Surrogate-model predictions

zircon-type hafnium(IV) silicate, Ag_{i} migration, q=-1 by estimated r2SCAN => migration barrier 0.22 eV
low quartz (silicon(IV) oxide), Sr dopant on a Si site neighboring a C dopant on an O site by estimated HSE06 (remark: shallow levels aren't counted) => (3-/2-) CTL above the VBM 6.68 eV
zincblende gallium monoarsenide, S dopant on an As site neighboring a Lu dopant on a Ga site by estimated HSE06 => binding energy (energy cost of separating the pair) for Lu_{Ga}^{0} + S_{As}^{+} → (Lu_{Ga}-S_{As})^{+} 0.3 eV
polar orthorhombic hafnium(IV) oxide [Pca21], native O interstitial neighboring a Lu dopant on a Hf site by ML-estimated HSE06 (remark: shallow levels aren't counted) => (3-/-) CTL above the VBM 2.47 eV